Surrogate-model predictions

At the ML-r²SCAN+rVV10 level, a film of orthorhombic AuSn₄(110) on rhombohedral KHoS₂(0001) (remark: this method failed a lab check: work of separation) shows a work of separation of 0.6 J/m².